Values estimated by a neural network for real and hypothetical materials

| crystal | symmetry | system | method | result |
|---|---|---|---|---|
| ordered Ba<sub>2</sub>Ge<sub>0.5</sub>Si<sub>0.5</sub>S<sub>4</sub> | Pmc2<sub>1</sub>, orthorhombic | - | ML-r2SCAN | r2SCAN E<sub>g</sub> w/o SOC 2.92 eV |
| TiZnNa<sub>2</sub>S<sub>4</sub> | I-4, tetragonal | - | ML-r2SCAN | phonon cut-off frequency ν<sub>max</sub> 455 cm-1 |
| SmRhIn | P-62m | - | ML-r2SCAN | minimum unscreened plasma energy over polarizations 2.78 eV |
| Cr2SnV3(TaO4)6 | P1 | - | ML-r2SCAN+U | relative change in magnetic moment per unit volumetric strain, (dM/M)/(dV/V) 0.26 |
| VNa<sub>2</sub>IO<sub>7</sub> | Pc, monoclinic | - | ML-r2SCAN | maximum longitudinal piezoelectric strain coefficient 8.9 pC/N |
| Gd<sub>2</sub>H<sub>2</sub>Br<sub>3</sub>Cl | P-1, triclinic | - | ML-r2SCAN+rVV10 | net spin moment 0.000 μ_B/atom |
| InAc<sub>2</sub>P<sub>3</sub> | Pnma, orthorhombic | - | ML-r2SCAN | predicted smallest direct band-gap energy E<sub>g</sub>,dir 0.59 eV |
| Ni4Pd | C2/m | - | ML-r2SCAN | reflectance at the dip minimum 64.0 % |
| In<sub>6</sub>Cu<sub>6</sub>Au | Immm, orthorhombic | - | ML-r2SCAN | rms electron group velocity at E<sub>F</sub> 9.2 ×10⁵ m/s |
| Zr<sub>3</sub>La<sub>4</sub>O<sub>12</sub>(1-20) surface | P-1, triclinic | from the bulk band edges | ML-HSE06 | conduction band minimum below the vacuum level 1.12 eV |
| AlGeO<sub>3</sub> | P-31m, trigonal | at a temperature of 300 K | ML-r2SCAN | heat-capacity-weighted anharmonic phonon linewidth as a percentage of frequency 0.64 |
| Ca2PdPt4Sn3 | P4/mmm | - | ML-r2SCAN | ρλ along the most favorable axis 15.1 ×10⁻¹⁶ Ω m² |
| Ru5Te6Si | Pm-3n | - | ML-r2SCAN | average interband ε₂ between 800 and 2500 nm 18.8 |
| Hf8Ru3Pt | I4/mmm | - | ML-r2SCAN | ε″ (interband, 0.75 eV) 42.3 |
| NaCoF4 | P21/c | - | ML-r2SCAN+U | T<sub>MFA</sub> 277 K |
| BaGeTeS<sub>4</sub> | P2<sub>1</sub>/m, monoclinic | - | ML-r2SCAN+rVV10 | ΔE(VB1–VB2) 0.135 eV |